Machine-learning estimates, not calculations

| Crystal | Functional | Remark | Ideal work of separation [J m-2] |
|---|---|---|---|
| Sn (100) deposited on ThO2 (111) (fluorite type) | surrogate r²SCAN+rVV10 | this method failed a lab check: a work of adhesion's change between two substrates | 0.47 |
| SrBi2O4 (100) (C2/m) covered by Zr (10-11) (P63/mmc) | surrogate r²SCAN+rVV10 | this method failed a lab check: work of separation | 2.49 |
| Th (111) (Fm-3m) covered by PrPt2 (111) (Fd-3m) | surrogate r²SCAN+rVV10 | - | 2.96 |
| BaO (100) (Fm-3m) covered by LaCuO3 (01-12) (R-3c) | surrogate r²SCAN+rVV10 | this method failed a lab check: work of separation | 2.68 |
| LaRh (111) (Cmcm) covered by HfRu (110) (Pm-3m) | surrogate r²SCAN+rVV10 | - | 3.29 |
| TiSi2 (010) (Cmcm) covered by HoTl (100) (Pm-3m) | surrogate r²SCAN+rVV10 | - | 3.15 |
| GdTaO4 (11-1) (P2/c) covered by TiB (001) (Pnma) | surrogate r²SCAN+rVV10 | this method failed a lab check: work of separation | 2.02 |
| Bi2TeO5 (100) (Aem2) covered by VRh3 (100) (Pm-3m) | surrogate r²SCAN+rVV10 | this method failed a lab check: work of separation | 2.16 |
| ThNi2 (10-11) (P6/mmm) covered by ZrSiS (001) (P4/nmm) | surrogate r²SCAN+rVV10 | - | 1.71 |
| F-43m ZnTe(111)A on P-3m1 SrMg2As2(0001) | surrogate r²SCAN+rVV10 | - | 0.69 |
| Ce (111) deposited on N-ended Ta2N (11−21) (ε-Fe2N type) | surrogate r²SCAN+rVV10 | this method has passed no lab check, and failed one on pairs that react | 3.12 |
| Si (110) (Fd-3m) covered by FeCo (110) (Pm-3m) | surrogate r²SCAN+rVV10 | this method failed a lab check: work of separation | 3.7 |
| TaN (100) (Fm-3m) covered by TiRu (111) (Pm-3m) | surrogate r²SCAN+rVV10 | - | 3.48 |
| Th2N2Te (101) (I4/mmm) covered by V3B4 (110) (Immm) | surrogate r²SCAN+rVV10 | this method failed a lab check: work of separation | 2.52 |
| Pm-3m TbMg(110) on Fm-3m CoSi2(110) | surrogate r²SCAN+rVV10 | - | 3.24 |
| Fd-3m ZnGa2O4(100) on I-42d AgGaS2(101) | surrogate r²SCAN+rVV10 | - | 1.66 |
| Co (111) (Fm-3m) covered by W (110) (Im-3m) | surrogate r²SCAN+rVV10 | - | 5.38 |
| Pm-3m TiRe(110) on Fd-3m TiW(100) [bcc (100)] | surrogate r²SCAN+rVV10 | - | 4.82 |
| Ti (0001) deposited on SiO2 (0001) (quartz structure) | surrogate r²SCAN+rVV10 | this method failed a lab check: a work of adhesion's change between two substrates | 0.44 |
| P63/mmc Ti2AlC(0001) on Fm-3m NdSe(100) | surrogate r²SCAN+rVV10 | - | 2.17 |
| Cmc21 Bi2SiO5(110) on P-4m2 CdZnTe2(100) [zincblende (110)] | surrogate r²SCAN+rVV10 | - | 0.36 |
| BeSe (110) (F-43m) covered by HfMo2 (111) (Fd-3m) | surrogate r²SCAN+rVV10 | this method failed a lab check: work of separation | 1.96 |
| Li3Sb (100) (Fm-3m) covered by MoGe2 (101) (Pnma) | surrogate r²SCAN+rVV10 | this method failed a lab check: work of separation | 1.57 |
| LuRh2 (110) (Fd-3m) covered by HfB12 (110) (Fm-3m) | surrogate r²SCAN+rVV10 | - | 5.25 |
| Ti5Si3 (10-10) (P63/mcm) covered by TiSi2 (021) (Cmcm) | surrogate r²SCAN+rVV10 | - | 3.67 |
| LaSF (001) (P4/nmm) covered by SrSnO3 (010) (Pnma) | surrogate r²SCAN+rVV10 | - | 1.59 |
| Ti (0001) (P63/mmc) covered by PdCoO2 (01-12) (R-3m) | surrogate r²SCAN+rVV10 | - | 5.13 |
| Fm-3m ZrO2(110) on F-43m LiZnP(110) | surrogate r²SCAN+rVV10 | - | 1.11 |
| Na (110) deposited on ZrO2-ended BaZrO3 (001) (cubic perovskite type) | surrogate r²SCAN+rVV10 | this method failed a lab check: a work of adhesion's change between two substrates | 0.69 |
| HfB12 (111) (Fm-3m) covered by Cr3C (010) (Pnma) | surrogate r²SCAN+rVV10 | - | 6.96 |
| Nb3Sn (111) (Pm-3n) covered by Nb3Ge (111) (Pm-3n) | surrogate r²SCAN+rVV10 | - | 4.56 |
| Hf3Ge2 (100) (P4/mbm) covered by Nb3B4 (001) (Immm) | surrogate r²SCAN+rVV10 | - | 4.14 |